# Machine-learning estimates (not calculations)

Calculations on Er$_{2}$Al$_{2}$Ga$_{2}$O$_{9}$ in P-3c1 (temperature: 300 K) with ML-DFT (r2SCAN) yield a κ$_{lat}$ without phonon-isotope scattering of 5.7 W m-1 K-1.